Machine-learning estimates, not calculations

estimated r2SCAN+rVV10 gives V₂AlC(0001)/TaO₂(110) an interfacial work of separation of 2.97 J/m².
estimated r2SCAN+rVV10 gives Fm-3m Cu(111) on P2/c ZnWO4(110) (remark: this method failed a lab check: work of separation) an interfacial work of separation of 1.11 J/m².
estimated r2SCAN+rVV10 predicts that Ac(111)/TiIr₃(110) has an interfacial work of separation of 4.13 J/m².
estimated r2SCAN+rVV10 gives Li(100)/CoB(001) an interfacial work of separation of 2.71 J/m².
estimated r2SCAN+rVV10 predicts that MnAs(101̄0)/MoN(101̄1) has an interfacial work of separation of 1.96 J/m².
estimated r2SCAN+rVV10 predicts that Ce(001) on MgCO3(10−14) (calcite structure) (remark: this method failed a lab check: a work of adhesion's change between two substrates) has an interfacial work of separation of 0.64 J/m².
estimated r2SCAN+rVV10 gives CoAl(110)/TiSi-terminated Ti₅Si₃(0001) (Mn5Si3 type) (remark: this method has passed no lab check, and failed one on pairs that react) an interfacial work of separation of 3.44 J/m².
estimated r2SCAN+rVV10 predicts that Pmmn Cu3Al(100) on I4/mmm Li2CN2(101) (remark: this method failed a lab check: work of separation) has an interfacial work of separation of 0.49 J/m².
estimated r2SCAN+rVV10 gives BAs(110)/Ca₃SiO(100) an interfacial work of separation of 1.09 J/m².
estimated r2SCAN+rVV10 gives SrTl(110)/MoN(112̄0) an interfacial work of separation of 2.03 J/m².
estimated r2SCAN+rVV10 predicts that Sr(101̄1)/BeTe(110) (remark: this method failed a lab check: work of separation) has an interfacial work of separation of 0.85 J/m².
estimated r2SCAN+rVV10 predicts that TiIr₃(110)/CoSi₂(111) has an interfacial work of separation of 4.5 J/m².
estimated r2SCAN+rVV10 gives Fm-3m BaSe(100) on Fm-3m PrN(100) an interfacial work of separation of 0.5 J/m².
estimated r2SCAN+rVV10 gives TiN(100)/LuMg(100) an interfacial work of separation of 1.95 J/m².
estimated r2SCAN+rVV10 predicts that HoMg(110)/TaB₂(101̄1) has an interfacial work of separation of 2.85 J/m².
estimated r2SCAN+rVV10 gives Fd-3m YNi2(100) on Fd-3m LiZn(111) an interfacial work of separation of 2.08 J/m².